Learned estimates of DFT results for materials that may not exist:

formula; space group; theory; stiffness matrix element C66 [GPa]
sodium lithium aluminum phosphide (Na2LiAlP2); Ibam; ML-r2SCAN; 25.0
Ti-Rh-Pt compound TiRhPt2; P4/mmm; ML-r2SCAN; 163.9
GdHf2ScO6; P-1; ML-r2SCAN; 79.7
SrIrN2; Cmcm; ML-r2SCAN; 37.9
Ga11In3Zn4Al2Mg9; P4/mmm; ML-r2SCAN; 21.0
MoB2O6; C2/c; ML-r2SCAN+rVV10; 37.3
Hf4Ru3Zn; Pmmm; ML-r2SCAN; 88.5
La2Au5Zn5; Pmmm; ML-r2SCAN; 34.7
Pd2CaAsP; I4mm; ML-r2SCAN; 25.9
BaGe3; I4/mmm; ML-r2SCAN; 33.9
Ca-La-Mg-Ru compound CaLaMg2Ru; P4/mmm; ML-r2SCAN; 17.4
Th3Zn2Cu5B2Ru5; P4mm; ML-r2SCAN; 71.0